compound & symmetry & theory & remark & predicted energy band gap [eV] \\
\hline
Pr4Sc10Al5Ge6C4 & P3m1 & ML-HSE06 & 4f levels left out & 0.00 \\
TiAg2PoS2 & Cmcm, No. 63 & ML-HSE06 & - & 0.40 \\
TiLaO2N & P21, No. 4 & ML-HSE06 & - & 2.57 \\
CdCu2SiTeO3 & Cm, No. 8 & ML-GW (G0W0 from HSE06) & - & 1.35 \\
PdRhGe2 & P-6m2, No. 187 & ML-HSE06 & - & 0.00 \\
Cd2MgP2 & P-3m1, No. 164 & ML-HSE06 & - & 1.11 \\
Ag3TlI6 & P42/mcm & ML-HSE06 & - & 1.20 \\
Al2AsP & P-4m2, No. 115 & ML-HSE06 with spin-orbit coupling & - & 1.87 \\
IrHo7I6Br6 & Pmm2, No. 25 & ML-HSE06 & 4f levels left out & 0.78 \\
Lu4As2S9 & Pbcn, No. 60 & ML-HSE06 & - & 2.52 \\
AuZnF5 & C2/c & ML-HSE06 & - & 3.52 \\
In2GeTe4 & I-42m, No. 121 & ML-HSE06 & - & 0.73 \\
OsCs4O6 & R-3c, No. 167 & ML-DD-RSH-CAM & - & 4.31 \\
AlCO3 & C2/c & ML-GW (G0W0 from HSE06) & - & 8.23 \\
TlCs2IBr2 & I4/mmm, No. 139 & ML-HSE06 & - & 3.62 \\
RbCaS4 & P4/nbm, No. 125 & ML-HSE06 & - & 2.23 \\
BiCu2O4 & Imma & ML-HSE06 & - & 0.00 \\
Na8OBr3Cl3 & R-3m & ML-HSE06+D3 & - & 3.95 \\
HgMgBaCl6 & P-31c, No. 163 & ML-HSE06 & - & 4.41 \\
HfMgSe3 & R-3, No. 148 & ML-HSE06 & - & 2.05 \\
Au2S3 & Imm2, No. 44 & ML-HSE06 & - & 1.26 \\
Au5Cu5Se3S2 & C2/m, No. 12 & ML-HSE06 & - & 0.55 \\
Be3AlPON4 & P21 & ML-HSE06 & - & 6.94 \\
GdOHSe & P21/m, No. 11 & ML-HSE06 & - & 3.13 \\